Estimates for ideal, clean interfaces

compound  method  remark  ideal work of separation [J/m²]
Hf$_2$N$_2$S(0001) [P$\bar{3}$m1]/NaScO$_2$(0001) [R$\bar{3}$m]  surrogate r2SCAN+rVV10  -  0.5
Nb$_5$Ge$_3$(110) [I4/mcm]/Ta$_6$S(10$\bar{1}$) [C2/c]  surrogate r2SCAN+rVV10  -  3.96
NdAlO$_3$(10$\bar{1}$1) [R$\bar{3}$c]/MgO$_2$H$_2$(0001) [P$\bar{3}$m1]  surrogate r2SCAN+rVV10  -  0.84
LaRh(001) [Cmcm]/HoAuSn(110) [F$\bar{4}$3m]  surrogate r2SCAN+rVV10  this method failed a lab check: work of separation  2.26
P6/mmm NdGa2(0001) on Pm-3m RuAl(111)  surrogate r2SCAN+rVV10  -  4.71
NbIr(100) [P4/mmm]/Ac(111) [Fm$\bar{3}$m]  surrogate r2SCAN+rVV10  -  3.69
AlAs(100) [F$\bar{4}$3m]/La$_4$Ti$_3$O$_{12}$(10$\bar{1}$4) [R$\bar{3}$]  surrogate r2SCAN+rVV10  -  2.06
Zr$_2$Ni(110) [I4/mcm]/NiTiO$_3$(0001) [R$\bar{3}$]  surrogate r2SCAN+rVV10  this method failed a lab check: work of separation  3.82
TiO(001) [C2/m]/FePt(101) [P4/mmm]  surrogate r2SCAN+rVV10  -  3.03
Pd(110) [Fm$\bar{3}$m]/HoMg(110) [Pm$\bar{3}$m]  surrogate r2SCAN+rVV10  -  4.49
Al(001) coating on B-terminated MgB$_2$(0001)  surrogate r2SCAN+rVV10  this method has passed no lab check, and failed one on pairs that react  4.03
LaH$_2$(111) [Fm$\bar{3}$m]/ThRh$_3$(100) [Pm$\bar{3}$m]  surrogate r2SCAN+rVV10  -  3.52
AgMg(110) coating on rutile-structured GeO$_2$(110)  surrogate r2SCAN+rVV10  this method failed a lab check: a work of adhesion's change between two substrates  1.57
Mn$_2$Au(110) [I4/mmm]/GaAs(100) [F$\bar{4}$3m]  surrogate r2SCAN+rVV10  this method failed a lab check: work of separation  1.66
I4/mcm CuAl2(211) on Pnnm PtGe2(110)  surrogate r2SCAN+rVV10  -  1.75
ZrSi(001) [Cmcm]/PrH$_2$(111) [Fm$\bar{3}$m]  surrogate r2SCAN+rVV10  -  1.67